Surrogate-model predictions for materials that may not exist (not first-principles results):

* barium triselenide (No. 18), 300 K: ML-r2SCAN+rVV10 κL (isotopically pure) 0.84 W/(m K)